Estimated by a model fitted to DFT

CoGa3(001)/MgH2(110) by ML-predicted r²SCAN+rVV10 (remark: this method failed a lab check: work of separation) -> ideal work of separation (W_sep) 1.55 J m-2
LaMg(110)/Zr5Al3C(10-10) by ML-predicted r²SCAN+rVV10 -> ideal work of separation (W_sep) 2.27 J m-2
β-W(110)/LaYO3(001) by ML-predicted r²SCAN+rVV10 (remark: this method failed a lab check: work of separation) -> ideal work of separation (W_sep) 2.37 J m-2
CoPt(001)/BaSe(100) by ML-predicted r²SCAN+rVV10 (remark: this method failed a lab check: work of separation) -> ideal work of separation (W_sep) 1.31 J m-2
Sr(001) on LiYF4(112) (scheelite structure) by ML-predicted r²SCAN+rVV10 (remark: this method failed a lab check: a work of adhesion's change between two substrates) -> separation work 0.46 J m-2
HfB12(110)/CsBr(110) by ML-predicted r²SCAN+rVV10 (remark: this method failed a lab check: work of separation) -> ideal work of separation (W_sep) 0.82 J m-2
V2AlC(0001)/LaNi2(111) by ML-predicted r²SCAN+rVV10 -> ideal work of separation (W_sep) 3.05 J m-2
Pnma PtGe(001) on R-3m CuAlO2(01-12) by ML-predicted r²SCAN+rVV10 (remark: this method failed a lab check: work of separation) -> ideal work of separation (W_sep) 0.87 J m-2